# Properties predicted by machine learning

We ran ML-DFT (r2SCAN) on TaNb2Pt3 [P4/mmm] and found that its plasma frequency is 6.16 eV.

When the lanthanum magnesium iridium antimonide La2MgIr3Sb4 [No. 115] is calculated with ML-DFT (r2SCAN), the plasma frequency is 3.66 eV.

We ran ML-DFT (r2SCAN) on the Dy-Cu-Pd compound DyCu2Pd [No. 225] and found that its plasma energy in r2SCAN is 5.49 eV.

We ran ML-DFT (r2SCAN) on La2MgCa3Sn4 [P-4m2] and found that its plasma frequency is 2.02 eV.

We ran ML-DFT (r2SCAN) on the Lu-Fe-Zn compound LuFe2Zn4 [No. 139] and found that its plasma frequency is 3.73 eV.

When the Sc-Ti-Ga-Pt compound Sc5TiGa3Pt3 [No. 164] is calculated with ML-DFT (r2SCAN), the plasma frequency is 2.51 eV.

We ran ML-DFT (r2SCAN) on the Mg-V-Zn compound Mg2VZn6 [No. 63] and found that its plasma frequency is 3.16 eV.

We ran ML-DFT (r2SCAN) on the Hf-Pd-Pt compound Hf4PdPt [No. 123] and found that its plasma frequency is 4.22 eV.